- film of Hf0.8Y0.2O1.9 on 1L-WS2: ML-r²SCAN with hybrid band edges (remark: a learned potential made the glass; this method failed a lab check) conduction-edge offset (Hf0.8Y0.2O1.9 relative to WS2) 2.20 eV
- CsAg2PSeS3 [Cm]: ML-DFT-r2SCAN electron band mass 0.31 m₀
- interface between Ba (110) and Pt2Si (100): ML-r²SCAN+rVV10 (remark: this method failed a lab check) work of interfacial separation per unit area 2.52 J/m2
- TlAlI4 [P21/c]: ML-r²SCAN+rVV10 lattice contribution to the thermal conductivity at 300 K (directional average, single isotope per element, r2SCAN + BTE) 0.240 W/m·K
- Fr8Pa8S3O21 [P-1]: ML-DFT-HSE06 electronic contribution to the dielectric constant 3.85
- interface between Sb (0001) and Hf-terminated SrHfO3 (101): ML-r²SCAN+rVV10 with HSE06 band edges barrier height Φ_Bn 3.44 eV
- Na2Sn2Se3 [I213], (312) slab, from the bulk band edges: ML-r²SCAN+rVV10 ionization potential 4.21 eV
- a-Ge29Zr71: ML-DFT-r2SCAN (remark: a learned potential made the glass; the modulus is about 15% above a fully relaxed glass's) elastic modulus 109 GPa
- CeOBr2 [P63/mmc], (11-20) slab: ML-r²SCAN+rVV10 ionization potential 7.17 eV
- Sr2HCl2F [P-4m2]: ML-r²SCAN and HSE06 electronic contribution to the dielectric constant 2.91
- Ba7Ti7Sn9PbO41 [C2], missing Ba atom, in the growth that favours it most: ML-r²SCAN+rVV10 with HSE06 band edges (remark: further charges may be stable) formation energy for E_F in the middle of the band gap 2.98 eV
- amorphous Hf34Zr28Al29La9 oxynitride with 50% N: ML-r²SCAN with HSE06's shift (remark: a learned potential made the glass; this method failed a lab check) predicted Tauc gap 3.34 eV
- CaGe [Cmcm], (010) slab: ML-DFT-r2SCAN r²SCAN ΔE_ads(H) -0.09 eV
- N in Ni at 450 K: ML-DFT-r2SCAN free energy change per solute atom on segregation from the bulk to grain boundaries -0.91 eV
- Nb30In4MnCBi18 [P31m], (10-10) slab: ML-DFT-r2SCAN work function φ 4.18 eV
- amorphous SiO2/HfO2 gate stack with 75% In–25% Ba oxide dipole layer: ML-DFT-r2SCAN (remark: a learned potential made the glass; this method failed a lab check; the HfO2 is largely crystalline) threshold voltage shift -0.603 V
- amorphous Mg76Zr24 oxide: ML-r²SCAN+rVV10 (remark: a learned potential made the glass) elastic modulus 130 GPa
- Mg0.125Cd0.1875Zn0.6875O–Ga0.75Al0.25N heterointerface on a (0001) AlN substrate: ML-HSE06 with spin–orbit coupling (remark: this method failed a lab check) valence band offset ΔE_v (positive if lower in Al0.25Ga0.75N) 0.31 eV
- ScRuC2 [R-3m], (10-14) surface: ML-RPBE E_ad of H using RPBE -0.66 eV
- In [I4/mmm], dilute Mg solute: ML-DFT-r2SCAN heat of solution ΔH_sol from the pure element -0.02 eV
- U3Co2Si7 [Cmmm], (110) slab: ML-DFT-r2SCAN surface formation energy 1.64 J/m2
- CaPdGaSi2 [I-4m2]: ML-r²SCAN, quasi-harmonic to first order average linear CTE at 300 K (r2SCAN) 14.5 ×10⁻⁶ K⁻¹
- τ-boride U2Co21B6: ML-DFT-r2SCAN bulk elastic modulus 219 GPa
- In0.5Ga0.5As0.9375P0.0625–Al0.0625Ga0.9375As0.875Sb0.125 heterointerface on a (001) GaSb substrate: ML-HSE06 with spin–orbit coupling (remark: this method failed a lab check) conduction band offset ΔE_c (positive if lower in In0.5Ga0.5As0.9375P0.0625) 0.14 eV